Learned estimates of DFT results for known or invented materials (not first-principles results).

cadmium diarsenide (CdAs₂) (I4₁22) by ML-r2SCAN meta-GGA => isotope-pure κph at T = 300 K, averaged over directions (BTE, r2SCAN) 3.5 W m⁻¹ K⁻¹